# Machine-learning estimates (not simulated directly)

Calculations on α-AlH3 with ML-HSE yield a predicted band gap of 3.9 eV.

Calculations on Cs21 Mo10 O46 Ta2 (Ibam, No. 72) with ML-HSE yield a predicted band gap of 0.8 eV.

With ML-HSE, we obtain for La3 Ni14 P8 Sr3 (P-3m1, No. 164) a predicted band gap of 0.0 eV.

With ML-HSE, we obtain for Cu2 Mg1 Pt2 Zn3 (I-42d, No. 122) a predicted band gap of 0.0 eV.

With ML-HSE, we obtain for B12 N1 Pt1 Zn1 (Imma, No. 74) a predicted band gap of 0.9 eV.

With ML-HSE, we obtain for Nb9O21(SbO4) (C2) a predicted band gap of 3.6 eV.

Calculations on C21H15NO8 (P1, No. 1) with ML-HSE yield a predicted band gap of 3.2 eV.

Calculations on Cd1 Ge1 Se1 (P21/m, No. 11) with ML-HSE yield a predicted band gap of 0.0 eV.

Calculations on AlFeCo2F12 (C2221) with ML-HSE yield a predicted band gap of 3.7 eV.

With ML-HSE, we obtain for Al3Tl2InSi5Ag2O18 (P-1) a predicted band gap of 4.2 eV.

With ML-G0W0 with spin-orbit coupling, we obtain for Nb2 Ru3 Si2 (R-3c, No. 167) a predicted band gap of 0.3 eV.

Calculations on Bi3 Fe2 Hf6 O21 Sc1 (P43, No. 78) with ML-HSE yield a predicted band gap of 3.8 eV.